Estimated by a model fitted to DFT

Q: What does estimated r2SCAN+rVV10 give for Li(110) on TiSi2(001) (C54 structure) (remark: this method has passed no lab check, and failed one on pairs that react)?
A: The work of interfacial separation per unit area is 1.7 J/m^2.

Q: What does estimated r2SCAN+rVV10 give for Pm-3m ScPt(111) on P63/mmc Ti2InN(0001)?
A: The interface separation energy is 3.7 J/m^2.

Q: What does estimated r2SCAN+rVV10 give for rhombohedral KNdS2(0001) on top of cubic ZnSe(110)?
A: The interface separation energy is 0.2 J/m^2.

Q: What does estimated r2SCAN+rVV10 give for orthorhombic Fe3Al2Si4(010) on top of face-centered cubic Au(110)?
A: The interface separation energy is 3.1 J/m^2.

Q: What does estimated r2SCAN+rVV10 give for the rock salt-structured NbN(110)/CuZn(110) interface (remark: this method has passed no lab check, and failed one on pairs that react)?
A: The work of interfacial separation per unit area is 2.7 J/m^2.

Task: estimate the estimated r2SCAN+rVV10 result for cubic Ir(110) on top of D03 LaMg3(110).
Answer: interface separation energy 4.4 J/m^2

Task: estimate the estimated r2SCAN+rVV10 result for oP10-CrB4(101) on top of tetragonal Sr3Ti2O7(001) (remark: this method failed a lab check: work of separation).
Answer: interface separation energy 1 J/m^2

Task: estimate the estimated r2SCAN+rVV10 result for ζ-Fe2N-type V2C(010) on top of orthorhombic Ca2SiO4(100) (remark: this method failed a lab check: work of separation).
Answer: interface separation energy 1.6 J/m^2

Q: What does estimated r2SCAN+rVV10 give for cubic ScPd3(100) on top of trigonal Ta2C(0001)?
A: The interface separation energy is 4.9 J/m^2.

Task: estimate the estimated r2SCAN+rVV10 result for tetragonal TiAl(001) on top of orthorhombic Bi2TeO5(100) (remark: this method failed a lab check: work of separation).
Answer: interface separation energy 3.9 J/m^2

Task: estimate the estimated r2SCAN+rVV10 result for P-3m1 ZrTe2(0001) on P-421m BaS3(001) (remark: this method failed a lab check: work of separation).
Answer: interface separation energy 0.2 J/m^2

Q: What does estimated r2SCAN+rVV10 give for Fm-3m TiC(100) on Fd-3m Y2Ti2O7(100) (remark: this method failed a lab check: work of separation)?
A: The interface separation energy is 1 J/m^2.

Q: What does estimated r2SCAN+rVV10 give for WC-type ZrTe(11-20) on top of trigonal AgScSe2(10-12) (remark: this method failed a lab check: work of separation)?
A: The interface separation energy is 1.2 J/m^2.

Q: What does estimated r2SCAN+rVV10 give for body-centered cubic V(100) on top of orthorhombic SrCaSi(001) (remark: this method failed a lab check: work of separation)?
A: The interface separation energy is 1.8 J/m^2.

Task: estimate the estimated r2SCAN+rVV10 result for Fm-3m Li2S(110) on P-43m Cu3NbS4(110).
Answer: interface separation energy 0.8 J/m^2

Task: estimate the estimated r2SCAN+rVV10 result for Pm-3m ZrRu(100) on Fd-3m HfMo2(100).
Answer: interface separation energy 5.2 J/m^2